Estimates, from a fitted model

Columns: ML-estimated dielectric constant; ML-estimated highest Γ-point phonon frequency [cm^-1]
BaGe₇P₁₀ | 17.1, 421
NbBr4F | 7.3, 528
Mg7As2H8O16 | 7.6, 2561
Pb₂Au₂O₇ | 12.7, 682
Y₂ScCoO₆ | 16.9, 691
TeFeMoO6 | 14.6, 946
CaEu3IrF15 | 7.4, 619
B2EuZnO5 | 8.5, 1311